Task: estimate the ML-r²SCAN+rVV10 with HSE06 band edges result for a LaBi (100) (Fm-3m)/Gd2O3 (110) (Ia-3) stack (remark: this method failed a lab check; 4f levels left out).
Answer: n-type Schottky barrier 1.5 eV

Task: estimate the ML-DFT (r2SCAN) result for Fe40Ta23Al19Si18 metallic glass (at.%) (remark: a learned potential made the glass).
Answer: gravimetric density 8.9 g/cm³

Q: What does ML-r²SCAN+rVV10 with HSE06 band edges give for Cu3Au (111) bonded to La2SiO5 (−101)?
A: The n-type Schottky barrier is 3.0 eV.

Q: What does ML-r²SCAN+rVV10 on a learned potential's paths give for interstitial arsenic (As_i) diffusion in As2 Li8 Te1 (R-3m) (path: the easiest)?
A: The E_m is 0.7 eV.

Q: What does ML-HSE06 on a learned potential's paths give for interstitial oxygen (O_i) diffusion in Bi3 Gd1 O6 (Ia-3) (ion charge: -2, path: the easiest)?
A: The E_m is 1.1 eV.

Q: What does ML-DFT (r2SCAN) give for the Ni1 V2 (101) surface (I4/mmm)?
A: The workfunction is 3.8 eV.

Task: estimate the ML-r²SCAN+rVV10 result for the (031) surface of Dy2TeS2 (Immm) (from the bulk band edges) (remark: 4f levels left out).
Answer: ionisation energy 5.7 eV

Task: estimate the ML-r²SCAN+rVV10 result for Na2 Pb3 S6 U1 (C2/m).
Answer: estimated energy band gap 0.9 eV

Task: estimate the ML-r²SCAN+rVV10 with HSE06 band edges result for an InTe (111) (Fm-3m)/LaVO4 (001) (P21/c) stack (remark: this method failed a lab check).
Answer: n-type Schottky barrier 0.8 eV

Task: estimate the ML-r²SCAN+U result for the neutral Va_Cu defect in Cu2 Ni1 O5 Zn1 (Cmmm) (Cu-rich conditions).
Answer: defect formation enthalpy ΔH_f 3.4 eV

Task: estimate the ML-DFT (r2SCAN) result for amorphous Si11In9Te80 (remark: a learned potential made the glass).
Answer: zero-frequency dielectric constant 25

Task: estimate the ML-r²SCAN+rVV10 result for Br2 Cd1 O6 (P212121).
Answer: effective mass of a hole (m*_h) 7 m0

Task: estimate the ML-DFT (r2SCAN) result for Bi14 Fe3 Hf1 O36 (Pmmn).
Answer: high-frequency dielectric constant ε_∞ 7.6

Task: estimate the ML-HSE06 + spin-orbit coupling result for Al0.25Ga0.75P/Al0.1875Ga0.8125As, (110) orientation, at the in-plane lattice constant of GaP (remark: this method failed a lab check).
Answer: conduction band discontinuity ΔE_c (positive if higher in Al0.1875Ga0.8125As) -0.1 eV

Task: estimate the ML-DFT (r2SCAN) result for amorphous SiO2/HfO2 with an oxide layer of 50% La and 50% Tm, at 10.9×10¹⁴ cations/cm² (remark: a learned potential made the glass; this method failed a lab check; the HfO2 is largely crystalline).
Answer: Vth change -0.46 V

Task: estimate the ML-hybrid DFT (HSE06) result for the Cd2 S1 Se2 Zn1 (100) surface (Cmc21) (from the bulk band edges).
Answer: ionisation energy 6.4 eV